| compound | symmetry | theory | result |
|---|---|---|---|
| (110)-oriented AlBeIr2 surface | Fm-3m | an ML model of the study of adsorption in HSE06 (starting from r²SCAN's structures) | adsorption energy of H by HSE06 -0.92 eV |
| (10-1)-oriented Rb2TeS4 surface | C2/m | ML-RPBE | adsorption energy of H by RPBE 0.69 eV |
| (102)-oriented BiSbAu6Se8 surface | I-42m | an ML model of the study of adsorption in HSE06 (starting from r²SCAN+rVV10's structures) | adsorption energy of O by HSE06 2.05 eV |
| (100)-oriented SnAu3Ba surface | Imma | ML-DFT-r2SCAN | adsorption energy of H by r2SCAN -0.13 eV |